Estimates for ideal, clean interfaces

Crystal; Functional; Remark; Work of separation [J/m²]
Hf-terminated SrHfO₃(101) (orthorhombic perovskite structure) covered by Ce(111); ML-predicted r2SCAN+rVV10; this method failed a lab check: a work of adhesion's change between two substrates; 1.84
I4/mcm CuAl₂(101)/R3̄m Ba₃As₂O₈(011̄2); ML-predicted r2SCAN+rVV10; this method failed a lab check: work of separation; 1.1
I4/mcm Mo₂B(001)/Pm3̄m LaCd(100); ML-predicted r2SCAN+rVV10; -; 3.44
R3̄m Ba₂NF(101̄4)/Cmc2₁ Ca₃Ti₂O₇(100); ML-predicted r2SCAN+rVV10; -; 1.27
Fm-3m LaS(100) on P42/m PdS(001); ML-predicted r2SCAN+rVV10; this method failed a lab check: work of separation; 2.4
Cmcm Zr₃AlN(001)/Fd3̄m LaNi₂(111); ML-predicted r2SCAN+rVV10; -; 2.4
P2₁/c MoO₂(010)/Pm3̄m ZrIr₃(100); ML-predicted r2SCAN+rVV10; -; 2.69
P4/mmm Sr₂Nb₅O₉(001)/P4/nmm PbClF(001); ML-predicted r2SCAN+rVV10; this method failed a lab check: work of separation; 1.01
Pm3̄m NdCd(100)/Pm3̄m KHgF₃(110); ML-predicted r2SCAN+rVV10; this method failed a lab check: work of separation; 4.36
P4/mmm TiAl(110)/P4/mbm V₃B₂(201); ML-predicted r2SCAN+rVV10; -; 4.05
P6/mmm YbSi₂(101̄1)/Amm2 KNbO₃(010); ML-predicted r2SCAN+rVV10; this method failed a lab check: work of separation; 1.42
I4/mmm Pt₂Si(101)/Pmmn TaNi₃(010); ML-predicted r2SCAN+rVV10; -; 3.87